Task: estimate the ML-r2SCAN and r2SCAN+rVV10 result for Sr2Sb2O7 (#74).
Answer: static relative permittivity 13.3

Q: What does ML-r2SCAN+U give for AcFe7Si2Mo9O43 (#152)?
A: The shear elastic modulus is 24.0 GPa.

Q: What does ML-r2SCAN+rVV10 give for fcc Cu(100)/rhombohedral LaCuO2(01-12) (remark: this method failed a lab check)?
A: The work per unit area to separate the interface into two free surfaces is 1.18 J/m^2.

Task: estimate the ML-r2SCAN+rVV10 result for a MoH4WO8(001) slab (#121) (from the bulk band edges).
Answer: IP 8.44 eV

Task: estimate the ML-r²SCAN result for Ti21Al2FeNi19Ru7 (P-6m2).
Answer: bulk modulus B 187 GPa

Q: What does ML-r²SCAN give for a Mg3Ir(10-10) slab (#194)?
A: The workfunction is 3.47 eV.

Task: estimate the ML-r2SCAN+rVV10 result for the interchange of one Cd atom and one Ga atom in CdGaPS (#160) (charge: 0).
Answer: formation energy of a close antisite pair 0.83 eV

Task: estimate the ML-r²SCAN result for Sc3Zn7In16Si7N33 (Cmmm).
Answer: E_form -0.48 eV per atom